Machine-learning estimates, not calculations

When a film of BiTi8O7(010) [Cmmm] on ErSb(100) [Fm-3m] is calculated with ML-estimated r2SCAN+rVV10, the work of separation is 1.22 J/m².

We ran ML-estimated r2SCAN+rVV10 on a film of Ag(100) [Fm-3m] on Mg2NF(001) [I41/amd] (remark: this method failed a lab check: work of separation) and found that its work of separation is 1.22 J/m².

We ran ML-estimated r2SCAN+rVV10 on a film of ScPd3(100) [Pm-3m] on Sr2NBr(10-11) [R-3m] (remark: this method failed a lab check: work of separation) and found that its work of separation is 0.9 J/m².

We ran ML-estimated r2SCAN+rVV10 on the interface between Cu3Au(111) and ZrO2(110) (polar orthorhombic hafnia structure) (remark: this method failed a lab check: a work of adhesion's change between two substrates) and found that its work of separation is 1.22 J/m².

We ran ML-estimated r2SCAN+rVV10 on a film of ErSb(100) [Fm-3m] on YGa2(0001) [P6/mmm] and found that its work of separation is 1.83 J/m².

When Rh(001) on B-ended TaB2(0001) (aluminium diboride structure) is calculated with ML-estimated r2SCAN+rVV10 (remark: this method has passed no lab check, and failed one on pairs that react), the work of separation is 4.89 J/m².

When Pt(111) on TiAl-ended Ti3AlN(111) (antiperovskite structure) is calculated with ML-estimated r2SCAN+rVV10 (remark: this method has passed no lab check, and failed one on pairs that react), the work of separation is 5.85 J/m².

When Fm-3m ZrB12(110) on C2221 BaNb2O6(010) is calculated with ML-estimated r2SCAN+rVV10 (remark: this method failed a lab check: work of separation), the work of separation is 1.39 J/m².

We ran ML-estimated r2SCAN+rVV10 on a film of Mo(110) [Im-3m] on RuTe2(100) [Pa-3] (remark: this method failed a lab check: work of separation) and found that its work of separation is 2.54 J/m².

We ran ML-estimated r2SCAN+rVV10 on a film of RhSi(111) [P213] on Sb2Te(0001) [P-3m1] and found that its work of separation is 1.75 J/m².

When a film of PdGe(101) [Pnma] on MoO2(001) [P42/mnm] is calculated with ML-estimated r2SCAN+rVV10, the work of separation is 1.42 J/m².

We ran ML-estimated r2SCAN+rVV10 on a film of Y3TaO7(110) [C2221] on Li2Se(111) [Fm-3m] and found that its work of separation is 0.98 J/m².